formula & space group & case & theory & remark & result \\
\hline
titanium lanthanum silicon hafnium oxide glass (La/(Ti+La+Si+Hf) = 0.2, Si/(Ti+La+Si+Hf) = 0.14, Hf/(Ti+La+Si+Hf) = 0.1) & - & - & ML-r2SCAN+rVV10 & a learned potential made the glass & formation energy per atom (E_form) -3.43 eV per atom \\
trigonal CaTiTeO6 & P312 & N replacing O & ML-r2SCAN with HSE06 band edges & further charges may be stable & (0/-1) charge transition level above the VBM 2.58 eV \\
CsRbGeTeS2 & C2/m & - & ML-r2SCAN+rVV10 & - & effective mass of holes 1.53 m_0 \\
MgS (100) [Fm-3m] covered by ZnV2O6 (001) [C2/m] & - & - & ML-r2SCAN+rVV10 with HSE06 band edges & - & valence band offset ΔE_v (positive if lower in MgS) -1.73 eV \\
InSb with a Hf0.6Sm0.4O1.8 overlayer & - & - & ML-r2SCAN with hybrid band edges & a learned potential made the glass; this method failed a lab check; 4f levels left out & conduction band offset ΔE_c (positive if lower in InSb) 3.20 eV \\
YPb3 contact to Si (110) & - & - & ML-DFT-r2SCAN & - & interfacial energy 0.51 J/m² \\
AuNi gate on ZrO2, with 7 interfacial O atoms per nm² & - & - & ML-DFT-r2SCAN & a learned potential made the glass & work of separation W_sep without relaxation 2.54 J/m² \\
cubic LiYMg2 & Fm-3m & (331) slab & ML-DFT-r2SCAN & - & E_surf 0.92 J/m² \\